Estimated by a model fitted to DFT

At the estimated HSE06 level, a P atom occupying an Al site beside substitutional Ca on the Al sublattice in α-Al2O3 shows an energy released by the reaction Ca_Al(-1) + P_Al(-4) → Ca_Al–P_Al(-5) of -0.85 eV.
At the estimated HSE06 level, the Cl_O-Se_O pair in baddeleyite (ZrO2) shows a complex binding energy for total charge +1 of 0.35 eV.